These calculated values have been blurred a little, so none is exact

[approximate HSE06] 4H-SiC, complex of the Cl-on-C substitution and a single Ti atom replacing Si at nearest-neighbour separation: binding energy of the complex formed via Cl_C(0) + Ti_Si(0) → Cl_C–Ti_Si(0) = 1.39 eV